Surrogate-model predictions for known or invented materials

Er$_2$Ga$_2$K$_2$O$_7$ (space group P-3m1), (0001) surface | ML-DFT (r2SCAN) (remark: 4f levels left out) | ionization energy: 4.39 eV
TaAlMgBaO$_6$ (space group P4/nmm), (210) surface | ML-DFT (r2SCAN) | ionization energy: 5.63 eV
PrBaTlSi$_3$O$_9$ (space group P-1), (010) surface | ML-DFT (r2SCAN) (remark: 4f levels left out) | ionization energy: 5.99 eV
CdAu$_2$SiS$_4$ (space group I-42m), (001) surface | ML-DFT (r2SCAN) | ionization energy: 5.35 eV
Mn$_9$Pm$_7$O$_{28}$ (space group Cm), (20-1) surface | ML-DFT (r2SCAN) (remark: 4f levels left out) | ionization energy: 5.67 eV
AmNd$_2$K$_2$CsO$_{12}$ (space group P-1), (100) surface | ML-r2SCAN+U (remark: 4f levels left out) | ionization energy: 4.13 eV
Ga$_2$AlSb$_3$ (space group Cc), (010) surface | ML-r2SCAN+rVV10 | ionization energy: 4.82 eV
Ca$_4$NaFrSiSb$_2$ (space group P2/m), (001) surface | ML-DFT (r2SCAN) | ionization energy: 1.84 eV
BiLa$_3$O$_6$ (space group P-1), (1-10) surface | ML-DFT (r2SCAN) | ionization energy: 4.65 eV
TiNaKF$_6$ (space group P6$_3$/mmc), (11-28) surface | ML-DFT (r2SCAN) | ionization energy: 8.98 eV
UPa$_6$N$_{12}$ (space group R-3), (0001) surface | ML-DFT (r2SCAN) | ionization energy: 4.99 eV
Be$_2$GeSe$_4$ (space group I-42m), (102) surface | ML-DFT (r2SCAN) | ionization energy: 6.08 eV
AsH (space group P2$_1$/c), (102) surface | ML-DFT (r2SCAN) | ionization energy: 5.44 eV
Ir$_5$Dy$_2$Sm$_3$Se$_5$ (space group P2$_1$3), (100) surface | ML-DFT (r2SCAN) (remark: 4f levels left out) | ionization energy: 4.00 eV
Zn2SiO4 (space group Pnma), (011) surface | ML-r2SCAN+rVV10 | ionization energy: 7.30 eV
BaCaZr$_2$O$_6$ (space group P2$_1$/m), (012) surface | ML-DFT (r2SCAN) | ionization energy: 5.27 eV